KBi<sub>4</sub>F<sub>13</sub> (Pm) was studied in ML-DFT (r2SCAN), where its static dielectric constant ε<sub>0</sub> equals 26.9. Within ML-r2SCAN and HSE06, Sc<sub>3</sub>MnGaS<sub>7</sub> (P6<sub>3</sub>) is found to have a static dielectric constant ε<sub>0</sub> of 16.7. Within ML-DFT (r2SCAN), HfSiOTe<sub>3</sub> (Cmmm) is found to have a static dielectric constant ε<sub>0</sub> of 15.9. Cs₂RuCl₂F₄ (Fmmm) was studied in ML-DFT (r2SCAN), where its static dielectric constant ε<sub>0</sub> equals 5.75. alpha′-Eu<sub>2</sub>SiO<sub>4</sub> was studied in ML-DFT (r2SCAN), where its static dielectric constant ε<sub>0</sub> equals 12.1. Na3Mg6Al(PO4)6 (R-3c) was studied in ML-DFT (r2SCAN), where its static dielectric constant ε<sub>0</sub> equals 8.3. LaCaSbO<sub>6</sub> (P-1) was studied in ML-r2SCAN and HSE06, where its static dielectric constant ε<sub>0</sub> equals 13.1. Within ML-r2SCANh, TlBiTiSnO<sub>6</sub> (R3m) is found to have a static dielectric constant ε<sub>0</sub> of 54.6. Within ML-r2SCAN0, Ba3O2(O2) (Pnnm) is found to have a static dielectric constant ε<sub>0</sub> of 21.0. CeNiF<sub>6</sub> (Fm-3m) was studied in ML-r2SCAN and HSE06, where its static dielectric constant ε<sub>0</sub> equals 6.12. Within ML-r2SCANh, BeAl<sub>4</sub>SbAs<sub>3</sub>Te (Cm) is found to have a static dielectric constant ε<sub>0</sub> of 9.9. Within ML-DFT (r2SCAN), MgBeSi2As4 (I-4) is found to have a static dielectric constant ε<sub>0</sub> of 11.1.